formula	space group	system	functional	result
VNi9Sn2	P4/mmm	-	ML-r²SCAN	predicted energy gap 0.00 eV
CrTiVO6	Pc	Va_{V} migration, ion charge: 3, path: the easiest	ML-HSE06 on a learned potential's paths	diffusion energy barrier 2.50 eV